| Compound | Space group | Case | Functional | Remark | Transition level above valence band (+1/0) [eV] |
|---|---|---|---|---|---|
| CuC2N3 | Cmcm | Ga on Cu's site | ML-r2SCAN+rVV10 with HSE06 band edges | further charges may be stable | 1.58 |
| ordered AgCd0.5Zn1.5GaS4 | P1 | Sr(Cd) center | ML-r2SCAN with HSE06 band edges | further charges may be stable | 0.17 |
| ordered Mg0.25Zn0.75S | I-42m | Mn(Mg) center | ML-HSE | further charges may be stable | 0.06 |
| barium arsenate | R-3m | C(As) center | ML-DD-RSH-CAM | further charges may be stable | 2.62 |
| aluminum arsenide | F-43m | O(As) center | ML-r2SCAN with HSE06 band edges | further charges may be stable | 0.88 |
| AsBaMn2P | I4mm | V(P) center | ML-HSE | further charges may be stable | 1.01 |
| indium tellurate | P321 | Sn(In) center | ML-HSE | further charges may be stable | 3.07 |
| ordered MgSe0.75S0.25 | Pmn2_1 | F(S) center | ML-r2SCAN+rVV10 with HSE06 band edges | further charges may be stable | 2.98 |
| AgVO3 | Cm | Ru on V's site | ML-DD-RSH-CAM | further charges may be stable | 0.85 |
| Ba2LiN4Re | P2_1/m | Eu(Li) center | ML-HSE | further charges may be stable | 2.64 |
| N4NiO4Re2Si2Zn | Pm | Sr(N) center | ML-HSE | further charges may be stable | 1.12 |
| As6N12OZn4 | I-43m | N(Zn) center | ML-HSE | further charges may be stable | 1.27 |
| Cd3SeTe2 | Cc | In(Cd) center | ML-r2SCAN+rVV10 with HSE06 band edges | further charges may be stable | 1.47 |
| N3Sc2Y | P-3m1 | Se(N) center | ML-HSE | further charges may be stable | 0.90 |
| B6CaHfO18Sr6 | R-3 | Mg(Ca) center | ML-r2SCAN with HSE06 band edges | further charges may be stable | 0.96 |
| H10Mg3Na4 | Cmce | Mg(i) center | ML-HSE | further charges may be stable | 3.41 |